## monoclinic Mn₃Se₄ (manganese selenide) [#12]
ML-r2SCAN results
cohesive energy with spin-orbit coupling: 3.5 eV/atom